Neural-network predictions for possibly hypothetical materials (not calculations):

Task: estimate the ML-DFT (r2SCAN) result for KAgBe₂F₆ (C2/c, no. 15).
Answer: ε_inf 2.10

Task: estimate the ML-hybrid DFT (HSE06) result for Y2InN3 (C2/c).
Answer: ε_inf 7.13

Q: What does ML-r2SCAN+U and HSE06 give for Ce(HPbO₂)₃ (Fmm2, no. 42)?
A: The ε_inf is 4.73.

Task: estimate the ML-r2SCAN and r2SCAN+rVV10 result for PuGe₂B₂N₂O₇ (Cmc2₁, no. 36).
Answer: ε_inf 4.04

Q: What does ML-HSE06, on the structure from r2SCAN give for Li₈Cd₄Hg₃ZnP₈ (P-4, no. 81)?
A: The HSE06 electronic dielectric constant is 9.6.

Q: What does ML-hybrid DFT (HSE06) give for Ga₂TeSe₂ (I4₁md, no. 109)?
A: The ε_inf is 6.26.

Task: estimate the ML-DFT (r2SCAN) result for TiV3Ga4Si4O20 (C2/c).
Answer: ε_inf 4.45

Q: What does ML-hybrid DFT (HSE06) give for KHAsO₄·2H₂O (Cc, no. 9)?
A: The ε_inf is 2.30.

Q: What does ML-DFT (r2SCAN) give for MgHgSi₂Sb₄ (Cc, no. 9)?
A: The high-frequency dielectric constant ε_∞ (r2SCAN) is 15.2.

Q: What does ML-hybrid DFT (HSE06) give for Ca₁₂ZnNi₃N₈O₄ (P4/mmm, no. 123)?
A: The ε_inf is 5.07.

Q: What does ML-DFT (r2SCAN) give for AgBe₂BTe₄ (I-42m, no. 121)?
A: The ε_inf is 8.2.

Q: What does ML-DFT (r2SCAN) give for NaYOS (P3m1, no. 156)?
A: The high-frequency dielectric constant ε_∞ (r2SCAN) is 4.08.

Q: What does ML-hybrid DFT (HSE06) give for MgMnTi(PO₄)₃ (Cc, no. 9)?
A: The ε_inf is 3.19.

Q: What does ML-DFT (r2SCAN) give for lanthanum borate (I4/mcm, no. 140)?
A: The ε_inf is 3.63.

Task: estimate the ML-hybrid DFT (HSE06) result for FrBa₂Ni₂F₉ (R3m, no. 160).
Answer: ε_inf 2.53

Q: What does ML-DFT (r2SCAN) give for HgSc2S4 (Fd-3m)?
A: The ε_inf is 7.97.

Task: estimate the ML-hybrid DFT (HSE06) result for BaAg2SiSe4 (R3).
Answer: ε_inf 6.14

Q: What does ML-hybrid DFT (HSE06) give for apatite-type Cd₅(PO₄)₃Cl?
A: The ε_inf is 3.13.

Task: estimate the ML-DFT (r2SCAN) result for KZnScTe₃ (Cmcm, no. 63).
Answer: high-frequency dielectric constant ε_∞ (r2SCAN) 7.24

Task: estimate the ML-HSEsol result for LiScSn2Se6 (Cc).
Answer: ε_inf 6.44

Task: estimate the ML-hybrid DFT (HSE06) result for Sr₂BiNbO₆ (R-3, no. 148).
Answer: ε_inf 4.89

Task: estimate the ML-hybrid DFT (HSE06) result for CaLa₂ZrSe₆ (P-31m, no. 162).
Answer: ε_inf 6.41

Q: What does ML-PBEsol+U give for K₂SnSi₆O₁₅ (P-1, no. 2)?
A: The ε_inf is 2.58.

Task: estimate the ML-DFT (r2SCAN) result for Fr₂AlFeO₄ (I4₁/amd, no. 141).
Answer: ε_inf 3.60